Estimates for ideal, clean interfaces

P2$_1$/m Bi$_2$In$_4$S$_9$(001)/I4/mmm Sr$_2$ZnN$_2$(001) | ML-predicted r2SCAN+rVV10 | ideal work of separation 1.04 J/m^2
Fm$\bar{3}$m PbSe(100)/R$\bar{3}$m KLaTe$_2$(10$\bar{1}$4) | ML-predicted r2SCAN+rVV10 | ideal work of separation 0.46 J/m^2
Pm$\bar{3}$n V$_3$Sn(111)/P6$_3$/mmc Al$_5$C$_3$N(0001) | ML-predicted r2SCAN+rVV10 (remark: this method failed a lab check: work of separation) | ideal work of separation 2.62 J/m^2
P4/nmm ZrSiS(001) on P-421c Pd4Se(001) | ML-predicted r2SCAN+rVV10 | ideal work of separation 1.93 J/m^2